Output of a DFT surrogate for known or invented materials.

Q: What does ML-r2SCAN give for Mg4Zr3In2Co (Pnma)?
A: The density is 5.4 g/cm³.

Task: estimate the ML-r2SCAN result for TiNi6Cd (P4/mmm).
Answer: magnon bandwidth 356 meV

Q: What does ML-r2SCAN give for V5NiIr4 (P-42m)?
A: The states at the Fermi level is 0.9 per eV per atom.

Task: estimate the ML-r²SCAN+rVV10 result for Rb2HgBr2F2 (I4/mmm).
Answer: electron mass (in the ab plane) 0.6 m_e